Source of all values: a machine-learned model estimating the named method's output, not calculations or measurements. Some random noise has been added.

Evaluating the relaxed interfacial work of separation for ScN(001) (rock salt structure) covered first with an amount of H equivalent to 2/3 ML and then with Ti(0001) (remark: not checked against measurements) with ML-predicted r2SCAN gives 3.0 J m⁻².
For a film of Os(0001) on NiGe(111) (MnP structure) with 1.3e15 atoms/cm² of Ti at the interface (remark: this method has passed no lab check, and failed one on pairs that react), we find the ML-predicted r²SCAN+rVV10 impurity-modified work of separation to be 4.3 J m⁻².
We report the ML-predicted r2SCAN relaxed separation energy per unit area for the Al3Sc(111)/ZrC(001) (rock salt structure) junction incorporating F impurities at 1.4e15 cm⁻² (remark: not checked against measurements) as 1.3 J m⁻².
ML-predicted r²SCAN+rVV10 relaxed adhesion energy (work per area to split the interface, minimized over which surface keeps the impurity) for a layer of Cu3Au(111) on a substrate of IrO2(101) (rutile structure) with Mg at an areal density of 8.2 nm^-2 sandwiched between them (remark: this method has passed no lab check, and failed one on pairs that react): 1.2 J m⁻².
The ML-predicted r²SCAN+rVV10 prediction for the relaxed interfacial work of separation of TiAl(101) bonded to TaB(111) (CrB structure) with N at 12.3 atoms per nm² in between (remark: this method has passed no lab check, and failed one on pairs that react) is 2.6 J m⁻².
For RuAl(110) on CaF2(110) (fluorite structure) with 6.0 B atoms per square nanometre where the two meet (remark: this method failed a lab check: a work of adhesion's change between two substrates), the work of separation after relaxation at the ML-predicted r²SCAN+rVV10 level of theory is 0.75 J m⁻².
ML-predicted r2SCAN | a film of CuAu(101) on NaF(001) (rock salt structure) with Cl impurities at 8.0e14 cm⁻² at the interface (remark: not checked against measurements) | separation energy per unit area (after relaxation, impurity kept on the side that minimizes the energy) | 0.05 J m⁻²
ML-predicted r²SCAN+rVV10 puts the work of separation after relaxation for LiTaO3(11-20) (lithium niobate structure) coated with Cd(0001), with 11.1 atoms of Cr per square nanometre at the boundary (remark: this method failed a lab check: a work of adhesion's change between two substrates) at about 1.29 J m⁻².
Note that the ML-predicted r²SCAN+rVV10 relaxed separation work for the Ga(010)/SiC(11-20) (4H structure) interface after the addition of 12.1 P atoms per square nanometre (remark: this method failed its lab check) is about 0.9 J m⁻².
Method: ML-predicted r2SCAN; property: work of separation (relaxed separated slabs minus the joined interface, per unit area, with the impurity on its preferred side); structure: Nb(110) on MgTiO3(10-14) (ilmenite structure) with 3/4 ML of P trapped beneath the film (remark: not checked against measurements); value: about 0.3 J m⁻².
Applied to the Co(0001)/SrO-terminated SrTiO3(001) (cubic perovskite structure) junction incorporating 7.9e14 O atoms per square centimetre (remark: this method failed a lab check: a work of adhesion's change between two substrates), ML-predicted r²SCAN+rVV10 gives the film-substrate work of separation (including relaxation, with the impurity remaining on the surface where it is more stable) as 0.7 J m⁻².
Q: What is the ML-predicted r²SCAN+rVV10 film-substrate work of separation (including relaxation, with the impurity remaining on the surface where it is more stable) for the In(101)/Sr-terminated SrMoO3(001) (cubic perovskite structure) junction incorporating F at an areal density of 10.2 nm^-2 (remark: this method has passed no lab check, and failed one on pairs that react)? A: about 0.9 J m⁻².
The relaxed separation work (lower of the values for leaving the impurity on the film or on the substrate) that ML-predicted r²SCAN+rVV10 assigns to the Os(0001)-on-BeO(11-20) (wurtzite structure) interface carrying Cl at 12.3 atoms per nm² (remark: this method failed a lab check: a work of adhesion's change between two substrates) is 0.52 J m⁻².
Estimated separation energy per unit area (after relaxation, impurity kept on the side that minimizes the energy) for NiSi2(110) (fluorite structure) covered first with H at 1/4 monolayer coverage and then with TiN(001) (remark: not checked against measurements) (ML-predicted r2SCAN): 0.6 J m⁻².
For WSi-terminated W5Si3(110) (W5Si3 structure) coated with NiAl(110), with 7.5e14 atoms/cm² of Cl at the boundary (remark: not checked against measurements), the ML-predicted r2SCAN relaxed work of adhesion is 0.1 J m⁻².
